# Predictions of a model fitted to DFT for possibly hypothetical materials

According to ML-r2SCAN meta-GGA, ordered CdTe$_{0.25}$Se$_{0.75}$ [R3m] has a directionally averaged lattice thermal conductivity κ$_{l}$ at 300 K for a monoisotopic composition (Peierls–Boltzmann equation, r2SCAN) of 3.9 W m-1 K-1. According to ML-r²SCAN+rVV10, two-layer VCl$_{3}$ (remark: this method failed a lab check) has a work of adhesion of 0.199 J m⁻². At the ML-r2SCAN meta-GGA level, the neutral calcium vacancy in Ca$_{3}$Al$_{3}$Zn$_{8}$Ni$_{19}$ [Fm$\bar{3}$m] (in the calcium-rich limit) shows a formation energy of 2.22 eV. At the ML-r2SCAN meta-GGA level, YMg3Ir [P21/m] shows a heat of formation of -0.39 eV atom⁻¹. According to ML-r2SCAN meta-GGA, the (311) surface plane of MnPt$_{7}$ [Fm$\bar{3}$m] has a specific surface energy of 1.95 J m⁻². According to ML-r2SCAN meta-GGA, Sr$_{9}$CaCu$_{9}$Pt$_{3}$ [R$\bar{3}$m] has a shear modulus of elasticity of 17.4 GPa. At the ML-r²SCAN+rVV10 level, amorphous (Ta$_{2}$O$_{5}$)$_{0.493}$(MgO)$_{0.507}$ (remark: a learned potential made the glass) shows an elastic modulus (E) of 103 GPa. According to ML-r2SCAN meta-GGA, Tc$_{3}$Al$_{5}$B [Cmcm] has a compression modulus of 183 GPa. According to ML-r²SCAN on a learned potential's paths, W migration by the vacancy mechanism in TaW [Pm-3m] (path: the easiest) has a diffusion energy barrier of 2.60 eV. According to ML-HSE06 hybrid DFT, amorphous (La$_{2}$O$_{3}$)$_{0.361}$(Al$_{2}$O$_{3}$)$_{0.319}$(SiO$_{2}$)$_{0.319}$ (remark: a learned potential made the glass) has a predicted energy gap including band tails of 5.40 eV. According to ML-r2SCAN meta-GGA, Ra$_{4}$Hg$_{2}$SnBi [P4/mmm] has a ħω_p of 2.39 eV. At the ML-r2SCAN meta-GGA level, amorphous Ga50Ag28In22 oxide (remark: a learned potential made the glass) shows a total dielectric constant (electronic + ionic) of 14.0. According to ML-r²SCAN and r²SCAN+rVV10, TlSnCl$_{3}$ [P2$_{1}$/c] has a static k value of 17.0. At the ML-r2SCAN meta-GGA level, the Al_Ir + Ir_Al antisite pair in IrGa$_{2}$Al$_{6}$ [P$\bar{6}$2m] (charge: 0) shows a close anti-site pair energy of 1.51 eV. According to ML-r²SCAN+rVV10 with HSE06 band edges, PtS$_{2}$(0001) [P$\bar{3}$m1] on top of Cu$_{2}$CdSiSe$_{4}$(010) [Pmn2$_{1}$] has a ΔE$_{v}$ (PtS$_{2}$ relative to Cu$_{2}$CdSiSe$_{4}$) of -0.17 eV. According to ML-r²SCAN+rVV10, amorphous In$_{5}$Te$_{54}$S$_{41}$ (at.%) (remark: a learned potential made the glass) has a formation energy of 0.03 eV atom⁻¹. According to ML-r2SCAN meta-GGA, the (001) surface plane of CdSiAsP [I2$_{1}$2$_{1}$2$_{1}$] (from the bulk band edges) has an ionisation energy of 5.54 eV. At the ML-HSE06+SOC level, the Ga$_{0.1875}$Al$_{0.8125}$As/AlSb heterojunction (substrate: InAs$_{0.0625}$P$_{0.9375}$(001)) (remark: this method failed a lab check) shows a ΔE$_{c}$ (AlSb relative to Al$_{0.8125}$Ga$_{0.1875}$As) of 0.23 eV. At the ML-r2SCAN meta-GGA level, Ti$_{8}$TaNb$_{2}$ [F222] shows a ħω_p of 2.92 eV. According to ML-r²SCAN+U, KIn2UCl6 [P21/c] has a predicted bandgap energy of 2.20 eV. At the ML-r²SCAN+rVV10 level, C5H8LiNO4 [P212121] shows a m$_{e}$* of 7.4 m_e. At the ML-r2SCAN meta-GGA level, SrBi2SeO7 [P63mc] (remark: without LO-TO splitting) shows a top zone-centre optical mode of 757 cm-1. According to ML-HSE06+SOC, the AlP$_{0.6875}$As$_{0.3125}$/Zn$_{0.4375}$Cd$_{0.5625}$S$_{0.4375}$Se$_{0.5625}$ heterojunction (substrate: GaP$_{0.9375}$Sb$_{0.0625}$(001)) (remark: this method failed a lab check) has a ΔE$_{c}$ (Zn$_{0.4375}$Cd$_{0.5625}$S$_{0.4375}$Se$_{0.5625}$ relative to AlAs$_{0.3125}$P$_{0.6875}$) of -0.24 eV. At the ML-r²SCAN+rVV10 level, GeC [C2/m] shows a predicted bandgap energy of 0.05 eV. According to ML-r²SCAN and HSE06, SmFeO$_{4}$ [P2$_{1}$/c] has a static k value of 21.0. At the ML-r²SCAN with hybrid band edges level, amorphous Nd$_{0.6}$Sc$_{0.4}$O$_{1.5}$ on a Si substrate (remark: a learned potential made the glass; this method failed a lab check; 4f levels left out) shows a conduction band offset (Nd$_{0.6}$Sc$_{0.4}$O$_{1.5}$ minus Si) of 1.74 eV. At the ML-r2SCAN meta-GGA level, the neutral oxygen vacancy in Lu$_{6}$AlSbO$_{16}$ [P$\bar{1}$] (in the oxygen-rich limit) shows a formation energy of 0.80 eV. At the ML-r²SCAN with HSE06 band edges level, Rh2Sn on β-Ga2O3(-201) (remark: this method failed a lab check) shows an n-SBH of 0.83 eV. At the ML-r²SCAN+U on a learned potential's paths level, manganese vacancy (V$_{Mn}$) diffusion in MnAl$_{2}$O$_{4}$ [Imma] (ion charge: 2, path: the easiest) shows a diffusion energy barrier of 0.87 eV. At the ML-r2SCAN meta-GGA level, La2GaFe2Ir [R-3m] shows a heat of formation of -0.34 eV atom⁻¹. According to ML-r2SCAN meta-GGA, Nb3Cr2Ni14Bi [P4/mmm] has a predicted bandgap energy of 0.00 eV. At the ML-r²SCAN+rVV10 level, Fe(110) deposited on B-terminated aluminium diboride-structured HfB$_{2}$(0001) (remark: this method failed a lab check) shows an interfacial work of separation of 5.55 J m⁻².